# Estimates from a network trained on simulations

compound, symmetry, method, remark, result
Pr5SSi2, "I4/mcm, #140", ML-DFT-PBEsol, 4f moments left out, magnetic moment 0.001 μB per atom
Pt4Ru, "R-3m, #166", ML-DFT (r2SCAN), -, Poisson ratio 0.362
Ba3NpVS6, "P21/m, #11", ML-r2SCAN+rVV10, -, hole density of states mass 5.4 m_e
Ti3IrGa2, C2/c, ML-DFT (r2SCAN), -, states at the Fermi level 0.625 per eV per atom